Estimates, from a fitted model

Table. ML-estimated band gap [eV].
CsCl₀.₉Br₀.₁ | 7.76
lithium tetraselenophosphate (Pmn2₁) | 2.54
P6₃/mmc TeP₂ | 1.13
KSmSiSe4 | 2.60
B₁₇H₁₇O₂ | 6.25
Ag0.99Na0.01IO3 | 3.16
Ge₂O₆PtZn | 2.88
W₀.₉₅Mo₀.₀₅S₂ | 2.08